Estimated by a model fitted to DFT

Crystal; Method; Remark; Work of separation [J/m²]
Nb (110)/Yb3Si5 (10-11); estimated r2SCAN+rVV10; -; 3.1
P63/mmc Ti3Al(0001) on Im-3m V(100); estimated r2SCAN+rVV10; -; 3.95
bcc W (110)/CoGe (001); estimated r2SCAN+rVV10; -; 4.53
Rh (110)/Zr3Si (100); estimated r2SCAN+rVV10; -; 5.79
Pm-3m TbMg(100) on P-3m1 Sb2Te(0001); estimated r2SCAN+rVV10; -; 2.64
F-43m BAs(110) on Pnma Sr2Si(100); estimated r2SCAN+rVV10; -; 0.94
Cmcm LaRh(001) on P63/mmc Mg(10-10); estimated r2SCAN+rVV10; -; 1.72
P63/mmc Dy(10-10) on R-3m Sr3P2O8(01-12); estimated r2SCAN+rVV10; this method failed a lab check: work of separation; 1.49
F-43m CdS(110) on F-43m TiPtGe(110); estimated r2SCAN+rVV10; -; 1.98
ThIr5 (0001)/TaSi2 (0001); estimated r2SCAN+rVV10; -; 5.84
interface between Ni (111) and VC (001); estimated r2SCAN+rVV10; this method has passed no lab check, and failed one on pairs that react; 3.45
MgWO4 (110)/HfS3 (001); estimated r2SCAN+rVV10; -; 0.34
P-3m1 ZrTe2(0001) on Pnma Ru4Si3(001); estimated r2SCAN+rVV10; -; 0.99
CoAl (110)/InS (010); estimated r2SCAN+rVV10; this method failed a lab check: work of separation; 2.08
LiPb (10-11)/Zr3GeO8 (001); estimated r2SCAN+rVV10; this method failed a lab check: work of separation; 1.51
PtGe (001)/Rb2O (111); estimated r2SCAN+rVV10; this method failed a lab check: work of separation; 0.53
SrCeN2 (10-14)/Ca4P2O (001); estimated r2SCAN+rVV10; -; 0.87
SrHg (111)/Nb (110); estimated r2SCAN+rVV10; -; 2.03
interface between Be (0001) and NaTaO3 (001); estimated r2SCAN+rVV10; this method failed a lab check: a work of adhesion's change between two substrates; 0.88
HoRh (100)/NiAl (110); estimated r2SCAN+rVV10; -; 3.56
TiN (100)/CdAs2O6 (10-10); estimated r2SCAN+rVV10; this method failed a lab check: work of separation; 2.6
BaNbO3 (100)/ScF3 (100); estimated r2SCAN+rVV10; this method failed a lab check: work of separation; 0.91
Pnnm CrB4(101) on Pnma ZrPtGe(100); estimated r2SCAN+rVV10; -; 4.23
Ta(110) on MoSi2(110) (molybdenum disilicide structure); estimated r2SCAN+rVV10; this method has passed no lab check, and failed one on pairs that react; 4.73